Machine-learning estimates, not calculations

Q: What does surrogate HSE06 give for the N interstitial and the Mn_C substitutional defect on neighbouring sites in 4H-SiC [P63mc] (remark: shallow levels aren't counted)?
A: The ε(+2/+1) referenced to the valence band edge is 0.81 eV.

Task: estimate the ML-HSE06 result for a P atom occupying an O site next to Zn in place of one Ga atom in β-Ga2O3 (remark: shallow levels aren't counted).
Answer: (+6/+4) level measured from the valence band maximum 1.19 eV

Task: estimate the surrogate HSE06 result for the first-neighbour pair formed by Li occupying one Si site and Si at a site normally held by N in orthorhombic Si2N2O (remark: shallow levels aren't counted).
Answer: ε(-1/-2) − E_V 4.06 eV

Q: What does ML-predicted HSE06 give for Be at a site normally held by Zn as a nearest neighbour of the Cr_i defect in wurtzite ZnO (remark: shallow levels aren't counted)?
A: The transition level above valence band (+2/+1) is 1.61 eV.

Task: estimate the estimated HSE06 result for a nearest-neighbor pair of substitutional phosphorus on the oxygen sublattice and substitutional lanthanum on the zirconium sublattice in Hf0.5Zr0.5O2 in hafnia's polar orthorhombic form, with Hf and Zr in alternate (001) planes (remark: shallow levels aren't counted).
Answer: thermodynamic +4/+2 level above the valence band 2.22 eV

Q: What does ML-predicted HSE06 give for Lu on Hf's site next to Si on O's site in monoclinic HfO2 (remark: shallow levels aren't counted)?
A: The -2/-3 level relative to the VBM is 3.84 eV.

Q: What does ML-predicted HSE06 give for a complex of one Li atom in place of a host Ge atom and Cu on the Ge sublattice at nearest-neighbour separation in rutile GeO2 (remark: shallow levels aren't counted)?
A: The location of ε(-1/-2) above the valence band edge is 1.38 eV.

Task: estimate the ML-predicted HSE06 result for O on Se's site next to interstitial Mn in bulk 2H-WSe2 (remark: shallow levels aren't counted).
Answer: location of ε(+3/+2) above the valence band edge 0.19 eV

Q: What does surrogate HSE06 give for a nearest-neighbor pair of fluorine at an antimony site and an Ag_Ga substitution in zinc-blende GaSb (remark: shallow levels aren't counted)?
A: The 0/-2 charge-state transition energy above the VBM is 0.68 eV.

Task: estimate the estimated HSE06 result for Lu on the Al site next to substitutional Ni on the La sublattice in rhombohedral LaAlO3 [R-3c] (remark: shallow levels aren't counted).
Answer: thermodynamic +2/+1 level above the valence band 0.43 eV

Task: estimate the ML-predicted HSE06 result for Mn occupying one Ga site immediately neighbouring substitutional Zn on the Ga site in α-GaN (remark: shallow levels aren't counted).
Answer: -1/-2 charge-state transition energy above the VBM 2.28 eV

Task: estimate the ML-predicted HSE06 result for I occupying one O site next to the Li-on-Zr substitution in monoclinic ZrO2 (remark: shallow levels aren't counted).
Answer: 0/-2 ionization level above the VBM 2.01 eV

Task: estimate the ML-predicted HSE06 result for Be on Al's site next to interstitial N in α-Al2O3 (remark: shallow levels aren't counted).
Answer: location of ε(+3/+2) above the valence band edge 0.16 eV

Q: What does estimated HSE06 give for lithium on the aluminum site paired with manganese in place of one aluminum atom in wurtzite AlN [P63mc] (remark: shallow levels aren't counted)?
A: The thermodynamic charge transition level (-1/-2) from the valence band is 2.42 eV.

Task: estimate the ML-estimated HSE06 result for the In_Si-Ta_Si complex in β-Si3N4 (remark: shallow levels aren't counted).
Answer: transition level above valence band (0/-1) 4.36 eV

Q: What does ML-estimated HSE06 give for the Li_i-O_i complex in hexagonal La2O3 [P-3m1] (remark: shallow levels aren't counted)?
A: The transition level above valence band (+2/+1) is 0.42 eV.

Task: estimate the ML-estimated HSE06 result for Ge replacing a Zr atom next to Li in place of one Zr atom in zircon, ZrSiO4 (remark: shallow levels aren't counted).
Answer: +1/0 level relative to the VBM 0.5 eV

Q: What does ML-predicted HSE06 give for an extra Na atom between lattice sites immediately neighbouring the In-on-Ti substitution in rutile TiO2 (remark: shallow levels aren't counted)?
A: The ε(+1/0) referenced to the valence band edge is 0.31 eV.

Q: What does estimated HSE06 give for Mg on Hf's site next to a vacancy of Si in hafnon, HfSiO4 (remark: shallow levels aren't counted)?
A: The position of the +1/0 level above the VBM is 0.31 eV.

Q: What does surrogate HSE06 give for the W_Sn-V_O pair in rutile SnO2 (remark: shallow levels aren't counted)?
A: The +3/+2 charge-state transition energy above the VBM is 1.51 eV.

Q: What does estimated HSE06 give for interstitial Co next to interstitial Fe in zinc-blende CdTe (remark: shallow levels aren't counted)?
A: The +2/+1 ionization level above the VBM is 0.59 eV.